ML-HSE06 hybrid DFT predicts that a (100)-oriented surface of Sn3SeS2 in #11 (from the bulk band edges) has an ionisation energy of 4.6 eV.